- C dissolved in Ru at 650 K: ML-r²SCAN grain boundary segregation free energy -1.07 eV
- Se in Ir at 400 K: ML-r²SCAN grain boundary segregation free energy -1.48 eV
- F dissolved in Ni at 400 K: ML-r²SCAN grain boundary segregation free energy -1.49 eV
- I in W at 550 K: ML-r²SCAN grain boundary segregation free energy -2.37 eV
- Hf in Cu at 850 K: ML-r²SCAN grain boundary segregation free energy -0.82 eV
- Zr dissolved in Ru at 600 K: ML-r²SCAN grain boundary segregation free energy -0.64 eV
- Tl dissolved in Ag at 750 K: ML-r²SCAN grain boundary segregation free energy -0.23 eV
- Li dissolved in Pt at 600 K: ML-r²SCAN grain boundary segregation free energy 0.02 eV
- Ca dissolved in Pd at 750 K: ML-r²SCAN grain boundary segregation free energy -0.52 eV
- Zr dissolved in Ir at 550 K: ML-r²SCAN grain boundary segregation free energy -0.78 eV
- Ga dissolved in Cu at 450 K: ML-r²SCAN grain boundary segregation free energy -0.23 eV
- W dissolved in Al at 650 K: ML-r²SCAN grain boundary segregation free energy -0.35 eV
- Se in Ag at 900 K: ML-r²SCAN grain boundary segregation free energy -0.30 eV
- Pt in Ir at 600 K: ML-r²SCAN grain boundary segregation free energy -0.32 eV
- I dissolved in Al at 800 K: ML-r²SCAN grain boundary segregation free energy -1.76 eV
- O dissolved in Al at 550 K: ML-r²SCAN grain boundary segregation free energy -0.33 eV